cubic TiPtRhAs (space group #216) by ML-DFT-r2SCAN => imaginary part of the interband dielectric function at 1 eV 29